Provenance: each value below was estimated by a machine-learned model emulating the named method, and none was calculated or measured. Some random noise has been added.

Note that the ML-estimated r²SCAN best-site segregation energy (interface minus semiconductor interior) for carbon at an interstitial site at the Ge(111) face beneath a layer of Zr₅Ge₃ (remark: an idealized interface) is about -6.54 eV.
Question: For Br on Ge's site next to Hf on Si's site in zinc-blende SiGe (F-43m, an ordered alloy), what is the binding energy (positive if they attract) (between neutral defects) in ML-estimated HSE? Answer: 2.1 eV.
The ML-estimated r²SCAN solute segregation energy (energy with the dopant at its preferred interface site less that with it in the semiconductor) for an extra nickel atom between lattice sites where ScNiGa₂ meets Si(100) (remark: an idealized interface) is -1.77 eV.
ML-estimated r²SCAN predicts the film-substrate work of separation (including relaxation, with the impurity remaining on the surface where it is more stable) for an overlayer of Mo(110) on Sc₂O₃(110) with carbon impurities at 4.4e14 cm⁻² at the buried interface (remark: not checked against measurements) to be 1.1 J/m^2.
Applied to substitutional Y next to substitutional Hf in silicon, ML-estimated HSE gives the Eb for neutral pair from neutral constituents (energy released on pairing) as 2.8 eV.
The ML-estimated HSE binding energy (positive if they attract) (between neutral defects) for C on Ge's site next to interstitial O in rutile GeO2 (P42/mnm) is 1.1 eV.
If ML-estimated r²SCAN is used for the sodium interstitial at the interface of Rh on Ge(110) (remark: an idealized interface), the resulting interfacial dopant segregation energy is -1.6 eV.
Property: segregation energy (energy change on moving the dopant from inside the semiconductor to its most stable interface site); system: an interface between CuGa₂ (relaxed from COD 1524302) and Si(111) containing a single tungsten interstitial (remark: an idealized interface); ML-estimated r²SCAN value: -1.0 eV.
System: a cadmium–carbon defect pair (CdSi–CSi) in diamond cubic Si; functional: ML-estimated HSE; binding energy (positive = bound) for neutral pair from neutral constituents: about 0.5 eV.
For reference, the ML-estimated HSE complex binding energy (energy cost of separating the pair) for neutral defects for a tellurium substitutional adjacent to a zinc substitutional in diamond cubic Si is 2.5 eV.
For reference, the ML-estimated r²SCAN relaxed work of separation for an overlayer of CuZn(110) on MoB₂(01-12) with manganese at an areal density of 12.1 nm^-2 at the buried interface (remark: not checked against measurements) is about 3.5 J/m^2.
When a Te substitutional on P adjacent to a B substitutional on Ga in zinc blende GaP is treated with ML-estimated HSE, the binding energy of the complex (positive if bound) for neutral pair from neutral constituents is 0.47 eV.
This section concerns Sr on Zn's site next to interstitial S in zinc-blende ZnSe (F-43m), whose complex binding energy for neutral pair from neutral constituents (> 0 is attractive) in ML-estimated HSE is 1.1 eV.
